Surrogate-model predictions

{"formula": "HfO2", "sg": "Pca2_1", "case": "W–P defect pair (W_Hf–P_Hf)", "xc": "surrogate HSE", "remark": "shallow levels aren't counted", "(3+/2+) CTL above the VBM [eV]": 3.1}